Surrogate-model predictions for known or invented materials

Calculations on a trigonal Nb₂V₄Si₃B₆(0001) slab (#164) with ML-RPBE yield a RPBE-calculated nitrogen adsorption energy ΔE_N* of -0.4 eV.
Calculations on a tetragonal ZrInAl(001) slab (#141) with ML-RPBE yield a RPBE-calculated nitrogen adsorption energy ΔE_N* of -0.5 eV.
Calculations on an orthorhombic Ni₃Pd₆InSn₂As₆(001) slab (#63) with ML-RPBE yield a RPBE-calculated hydrogen adsorption energy ΔE_H* of 0.1 eV.
Calculations on a hexagonal SrCoAs(0001) slab (#194) with ML-RPBE yield an OH adsorption energy using the revised PBE functional of Hammer, Hansen and Nørskov of -1.9 eV.
With ML-RPBE, we obtain for the (001) surface of TlLi3S2 (C2/m) a RPBE-calculated hydrogen adsorption energy ΔE_H* of 1.3 eV.
With an ML model of the study of adsorption in HSE06 (starting from r2SCAN's structures), we obtain for the (101) surface of Sc5GaAl2 (I4/mcm) a ΔE_ads(H₂O) at the HSE06 level of -1.2 eV.
Calculations on an orthorhombic Cu₄ZnSi(100) slab (#26) with ML-RPBE yield a RPBE-calculated hydrogen adsorption energy ΔE_H* of -0.1 eV.
With ML-RPBE, we obtain for the (11-20) surface of Nd4Ho4Fe3Ir3 (P3m1) a RPBE-calculated nitrogen adsorption energy ΔE_N* of -1.9 eV.
Calculations on the (210) surface of Li3CdFe2Ir3 (P2/m) with an ML model of the study of adsorption in HSE06 (starting from r2SCAN's structures) yield a ΔE_ads(CO) at the HSE06 level of -2.4 eV.
Calculations on an orthorhombic ThSi₄₈(110) slab (#25) with an ML model of the study of adsorption in HSE06 (starting from r2SCAN's structures) yield a ΔE_ads(CO) at the HSE06 level of -1.1 eV.
With an ML model of the study of adsorption in HSE06 (starting from r2SCAN's structures), we obtain for an orthorhombic RbGeNbO₅(102) slab (#62) a ΔE_ads(OH) at the HSE06 level of 1.2 eV.
With ML-RPBE, we obtain for a cubic CaLaAu₂(100) slab (#225) a RPBE-calculated hydrogen adsorption energy ΔE_H* of -0.3 eV.
With an ML model of the study of adsorption in HSE06+D4 (starting from r2SCAN's structures), we obtain for a rhombohedral Ba₃Bi₂₄ThTe₂₄S₄(0001) slab (#160) an energy change on oxygen adsorption using the HSE06 hybrid functional with Grimme's D4 dispersion of 0.2 eV.
Calculations on a triclinic SrCa₂PoH₆Ru(012) slab (#2) with an ML model of the study of adsorption in HSE06 (starting from r2SCAN's structures) yield a ΔE_ads(OH) at the HSE06 level of -0.4 eV.
With ML-RPBE, we obtain for a monoclinic Ba₃AuIn₃(31-1) slab (#12) a RPBE-calculated hydrogen adsorption energy ΔE_H* of -0.2 eV.
Calculations on the (113) surface of Mg7Mn3Ga4Fe9B12 (C2) with an ML model of the study of adsorption in HSE06+D4 (starting from r2SCAN's structures) yield an energy change on nitrogen adsorption using the HSE06 hybrid functional with Grimme's D4 dispersion of -1.3 eV.
Calculations on a tetragonal MgPt₂Pd(101) slab (#136) with ML-RPBE yield a RPBE-calculated chlorine adsorption energy ΔE_Cl* of -1.0 eV.
Calculations on the (100) surface of YS (Fm-3m) with ML-r²SCAN yield a S adsorption energy (r2SCAN) of -1.5 eV.
Calculations on a cubic GaTi₄Sn₈(110) slab (#216) with ML-BEEF-vdW, on RPBE's structures yield an adsorption energy ΔE_H calculated with the BEEF-vdW functional of -0.2 eV.
With an ML model of the study of adsorption in HSE06 (starting from r2SCAN's structures), we obtain for a trigonal Pt₃Bi₄S₂(2-1-13) slab (#157) a ΔE_ads(NH₃) at the HSE06 level of -0.7 eV.
With an ML model of the study of adsorption in HSE06 (starting from r2SCAN+rVV10's structures), we obtain for a monoclinic MoNi₃Si₄(010) slab (#12) an E_ads(H) from HSE06 of -0.6 eV.
With ML-RPBE, we obtain for an orthorhombic Mn₁₃Sb₃(010) slab (#25) a RPBE-calculated nitrogen adsorption energy ΔE_N* of -1.4 eV.
Calculations on a pyrite-type GeO₂(111) slab with ML-r²SCAN yield an energy of adsorption of NH₃ (r²SCAN meta-GGA) of -1.5 eV.
With ML-RPBE, we obtain for a tetragonal ThPtGa₃(101) slab (#107) a CO adsorption energy using the revised PBE functional of Hammer, Hansen and Nørskov of -0.9 eV.